crystal; space group; system; theory; remark; result
amorphous Mn57Al43 oxide; -; -; ML-r2SCAN+rVV10; a learned potential made the glass; formation energy -2.27 eV per atom
a-SiO₂/(Ba,Ra)O_x/a-HfO₂ (Ba:Ra = 50:50 in the interlayer); -; -; ML-r2SCAN; "a learned potential made the glass; this method failed a lab check; the HfO2 is largely crystalline"; V_th shift -1.271 V
triclinic V₂Mg₂O₇; P1̄; neutral vacant magnesium site (Va(Mg)), under magnesium-rich conditions; ML-r2SCAN; -; defect formation enthalpy ΔH_f 9.44 eV
In0.8125Al0.1875As/Al0.5625Ga0.4375Sb on In0.875Al0.125As(001); -; -; ML-HSE06+SOC; this method failed a lab check; E_c(Al₀.₅₆₂₅Ga₀.₄₃₇₅Sb) - E_c(In₀.₈₁₂₅Al₀.₁₈₇₅As) 1.04 eV
orthorhombic HgNiMg; Imma; -; ML-r2SCAN; -; ħω_p 4.84 eV
VPt/SiGe(110); -; -; ML-r2SCAN with HSE06 band edges; this method failed a lab check; n-type barrier height 0.79 eV
interface between Li(110) and Ni₂Si(210); -; -; ML-r2SCAN+rVV10; this method failed a lab check; work of separation W_sep 2.40 J/m²
Y4IrGa3; Pmm2; neutral Y vacancy, Y-rich; ML-r2SCAN; -; defect formation enthalpy ΔH_f 3.09 eV
monoclinic Cd₂SbBr; C2/c; -; ML-HSE06; -; estimated electronic band gap 1.24 eV
hexagonal VS₂ (101̄3); P6₃mc; -; ML-r2SCAN; -; r2SCAN E_ad(OH) 0.30 eV
MgAu(111)/Ti₂AlN(0001) junction; -; -; ML-r2SCAN+rVV10; this method failed a lab check; work of separation W_sep 3.38 J/m²
amorphous Y66Mo34 oxide; -; -; ML-r2SCAN+rVV10; a learned potential made the glass; Young modulus 90 GPa